# ML estimates for possibly hypothetical materials (not first-principles results)

Within ML-r²SCAN, hexagonal Lu2Nd3B2P3O18 [P6222] is found to have an effective mass of holes in the a–b plane of 11.7 m_0. Within ML-r²SCAN+U, rhombohedral Ni2Fe3VAs6O24 [R3] is found to have an effective mass of holes in the a–b plane of 6.2 m_0. Within ML-r²SCAN, InCrN2 [R-3m] is found to have an effective mass of holes in the a–b plane of 1.07 m_0. rhombohedral Na2Sb2Te3S3 [R-3] was studied in ML-r²SCAN, where its effective mass of holes in the a–b plane equals 0.86 m_0. RbKGa2F8 [R-3] was studied in ML-r²SCAN+rVV10, where its effective mass of holes in the a–b plane equals 23.4 m_0. Within ML-r²SCAN, rhombohedral Sn3Mn2Na6Sb3S16 [R-3m] is found to have an effective mass of holes in the a–b plane of 1.69 m_0. Within ML-r²SCAN+rVV10, rhombohedral Ba2PI [R-3m] is found to have an effective mass of holes in the a–b plane of 4.2 m_0. Within ML-r²SCAN, rhombohedral Ga3PdK3O8 [R-3m] is found to have an effective mass of holes in the a–b plane of 1.99 m_0. trigonal CoKAsH [P3m1] was studied in ML-r²SCAN, where its effective mass of holes in the a–b plane equals 1.24 m_0. rhombohedral Pu3MgK2O12 [R-3m] was studied in ML-r²SCAN, where its effective mass of holes in the a–b plane equals 12.2 m_0. Within ML-r²SCAN+rVV10, K3Sr3GaAs4 [P63mc] is found to have an effective mass of holes in the a–b plane of 1.53 m_0. Within ML-r²SCAN, YF3 [P63/m] is found to have an effective mass of holes in the a–b plane of 10.7 m_0. Rb4SI2 [I4/mmm] was studied in ML-r²SCAN+rVV10, where its effective mass of holes in the a–b plane equals 2.06 m_0. Nb3TiCl7 [P-3m1] was studied in ML-r²SCAN+rVV10, where its effective mass of holes in the a–b plane equals 4.7 m_0. Within ML-r²SCAN, trigonal Zn5BaP4 [P-3m1] is found to have an effective mass of holes in the a–b plane of 0.46 m_0. ZnNi3O7 [R-3] was studied in ML-r²SCAN+U, where its effective mass of holes in the a–b plane equals 6.2 m_0. Within ML-r²SCAN+rVV10, tetragonal Al2RaO4 [I422] is found to have an effective mass of holes in the a–b plane of 3.6 m_0. Within ML-r²SCAN+rVV10, Mg3SnCl8 [R-3m] is found to have an effective mass of holes in the a–b plane of 1.81 m_0. Ag2TcF6 [R-3] was studied in ML-r²SCAN+rVV10, where its effective mass of holes in the a–b plane equals 9.6 m_0. Within ML-r²SCAN+rVV10, tetragonal AlTi3Rb7I6Br16 [I4/mmm] is found to have an effective mass of holes in the a–b plane of 1.81 m_0. Within ML-r²SCAN, tetragonal Ti2Gd2S7 [P41212] is found to have an effective mass of holes in the a–b plane of 1.52 m_0. tetragonal Nb2Ra2O7 [I41/a] was studied in ML-r²SCAN+U, where its effective mass of holes in the a–b plane equals 5.6 m_0. Au2TcBr6 [R-3] was studied in ML-r²SCAN+rVV10, where its effective mass of holes in the a–b plane equals 2.67 m_0. trigonal YLi2CsAs2 [P-3m1] was studied in ML-r²SCAN, where its effective mass of holes in the a–b plane equals 0.54 m_0.